Estimates, from a fitted model

For each compound: ML-estimated band-gap energy [eV]; ML-estimated volume per atom [Å³]; ML-estimated coefficient of thermal conductivity [W m⁻¹ K⁻¹]
MgSi₀.₉₉Sn₀.₀₁Sb₂: 1.34 29.3 8.6
Nd₂S₅Sn₂: 1.39 23.8 0.82
Cd₆Ca₂Cl₇N₃: 2.98 21.3 1.70
Cu2Ag2PSe4: 1.58 21.1 0.371
Sb₂Se₂.₃₄S₀.₆₆: 1.21 26.4 0.88
Sr4Al8P15: 1.83 21.5 3.33
In₂PO₂: 1.19 16.86 4.46
PtKCl₆: 1.93 25.9 1.08
GeCoSbO: 0.54 16.97 9.5
Rb₂Cs₀.₀₈Na₀.₉₂ScCl₆: 5.44 28.2 1.03
Bi₂Li₂GeS₆: 1.64 22.3 0.88
TiEu₂Ge₂O₇: 1.82 14.08 2.32
TiLi₄Ba₂Si₂S₁₀: 2.50 21.3 0.96
BiPGdO4Cl: 3.64 15.83 1.77
FeZnCaN₂: 1.42 13.43 4.99
Sm₃Ba₆K₁₅H₂S₁₉: 3.03 29.1 0.80
Sr3Al6H2O13: 6.22 11.48 2.51
CsSb(MoO4)2: 3.07 17.06 1.27
ZnFe₁.₈Co₀.₂O₄: 1.88 10.60 6.8
PtRb₂Cl₄: 2.16 31.9 0.91
BiCuSb₂Se₆: 0.70 25.9 0.73
Mn₂TeS₆: 1.67 21.9 1.97
W₄Li₃Na₂Ba₈N₁₅: 2.28 17.57 2.02
Ag₂ZnGeSe₂S₂: 2.04 22.8 0.482
InP₀.₉₈Sb₀.₀₂: 1.30 25.5 28.3
In₀.₇₁Ga₀.₂₉P₃: 1.13 20.0 2.99
CsGa2AgTe4 (P21/c): 1.23 34.5 0.62
Tl2O2: 1.43 17.60 1.95
Mg₄KP₃: 1.87 23.2 4.17
Ta₃TmCu₃O₁₂: 2.28 11.39 2.14
ZnSnGd₂O₆: 4.63 12.52 2.95
SnSe₂S₆: 1.96 25.4 1.65